Estimated by a model fitted to DFT

1. HfO2 (Pca21), Be occupying one Hf site next to Na occupying one Hf site: estimated HSE06 (remark: shallow levels aren't counted) transition level above valence band (-1/-2) 1.7 eV